# Properties predicted by machine learning for real and hypothetical materials

[ML-HSE06] SiH₄ (P2₁/c, no. 14): ε_inf = 2.50
[ML-HSE06] InCuS₂ (Pnma, no. 62), S vacancy (remark: further charges may be stable): (+/0) CTL above the VBM = 0.66 eV
[ML-HSE06] RhAl₁₅Ge₁₆O₄₈ (Cc, no. 9): E_form = -2.22 eV atom⁻¹
[ML-r2SCAN] Hf₄OB₂N₂ (P-6m2, no. 187): ρ(300 K) = 27.3 μΩ cm
[ML-RPBE] MoBi₂O₅(241) surface (Cmmm, no. 65): N adsorption energy (RPBE) = 0.83 eV
[ML-r²SCAN with HSE06 band edges] VPd₂ on top of AlGaSb₂ (110) (remark: this method failed a lab check): barrier height Φ_Bn = 0.48 eV
[ML-r2SCAN] Ir₃Cd/a-Al₂O₃ (remark: a learned potential made the glass): work of separation with slabs frozen at the interface geometry = 1.05 J/m2
[ML-HSE06 with spin–orbit coupling] ZnO–Mg₀.₃₇₅Cd₀.₁₈₇₅Zn₀.₄₃₇₅O heterointerface (substrate: CdO(10−10)) (remark: this method failed a lab check): valence band offset of the first layer with respect to the second layer = 0.31 eV
[ML-r2SCAN] Cu₂W₃V₂ (R-3m, no. 166): plasma frequency = 3.87 eV
[ML-HSE06] Zn₁₅CaS₁₈O₃(001) surface (C222₁, no. 20), from the bulk band edges: ionisation energy = 6.38 eV
[an ML model of the study of adsorption in HSE06 (starting from r²SCAN's structures)] CuIn₂Zn₂ScS₇(111) surface (C2/c, no. 15): HSE06 adsorption energy of CO = -0.66 eV
[ML-r²SCAN+rVV10] Na3NbSi5Ru4O24 (C2/c): CBM effective mass = 3.9 mₑ